Estimates for ideal, clean interfaces

| compound | method | remark | separation work [J m⁻²] |
|---|---|---|---|
| film of Sr2Ta2O7(010) on KI(110) | ML-predicted r2SCAN+rVV10 | - | 0.41 |
| film of Ti3InN(100) on δ-NbN(100) | ML-predicted r2SCAN+rVV10 | - | 2.95 |
| film of Cd(10-10) on Bi2TeO6(110) | ML-predicted r2SCAN+rVV10 | this method failed a lab check: work of separation | 1.54 |
| film of Bi3Se4(0001) on Cu2CdSiS4(010) | ML-predicted r2SCAN+rVV10 | this method failed a lab check: work of separation | 0.27 |
| film of rhombohedral BaTiO3(11-20) on HgCdO2(100) | ML-predicted r2SCAN+rVV10 | - | 1.03 |
| film of Sb(0001) on ZrTe(11-20) | ML-predicted r2SCAN+rVV10 | - | 0.86 |
| film of PdSb2(111) on Ti3SiC2(0001) | ML-predicted r2SCAN+rVV10 | - | 3.43 |
| film of PtTe2(0001) on RbSmO2(10-11) | ML-predicted r2SCAN+rVV10 | this method failed a lab check: work of separation | 0.32 |
| film of Ti3AlC(111) on AlTi4N3(0001) | ML-predicted r2SCAN+rVV10 | - | 5.8 |
| film of Sc5Ge3(0001) on NiSi2(111) | ML-predicted r2SCAN+rVV10 | - | 2.77 |
| film of Zr3AlN(021) on Ba2HfS4(001) | ML-predicted r2SCAN+rVV10 | this method failed a lab check: work of separation | 1.33 |
| film of TaS2(0001) on Ba2CaWO6(101) | ML-predicted r2SCAN+rVV10 | this method failed a lab check: work of separation | 0.71 |
| Fm-3m Pt(100) on Pmmn RuB2(110) | ML-predicted r2SCAN+rVV10 | - | 4.84 |
| film of monoclinic MoO2(10-1) on Ru(10-11) | ML-predicted r2SCAN+rVV10 | - | 2.78 |
| Pmn21 TaIrTe4(001) on P63mc ZnS(0001)A | ML-predicted r2SCAN+rVV10 | this method failed a lab check: work of separation | 0.3 |
| Pm-3m ScAl3(110) on P63/mmc Be(0001) | ML-predicted r2SCAN+rVV10 | - | 2.41 |